Approximate values from a learned model (not first-principles results)

ML-DFT (r2SCAN) run on tetragonal TlGa6As4P3 [I-42d] (remark: without LO-TO splitting) finished: highest-frequency Γ mode without LO–TO splitting = 350 cm-1
ML-r²SCAN with HSE06 band edges run on monoclinic lutetium orthoniobate [P2/c], cobalt substitutional on niobium (remark: further charges may be stable) finished: transition level ε(0/1-) measured from the VBM = 1.55 eV
ML-r²SCAN+rVV10 run on Zn3CuTe2Br12 [P2] finished: formation enthalpy = -0.65 eV per atom
ML-DFT (r2SCAN) run on monoclinic AgHgPS4 [Pc] finished: modulus of rigidity = 15.0 GPa
ML-DFT (r2SCAN) run on Sr3Ca4Al3InPt4 [Ima2] finished: plasma frequency ω_p = 2.85 eV
ML-r²SCAN+rVV10 run on TlLiPbO3 [P21/m], (10-1) surface finished: E_vac − E_VBM = 4.96 eV
ML-DFT (r2SCAN) run on hexagonal NaPd3Hg4Tl [P6/mmm] finished: bulk modulus B = 63 GPa
ML-DFT (r2SCAN) run on Dy deposited on GaP(001) finished: interface energy = -3.28 J m-2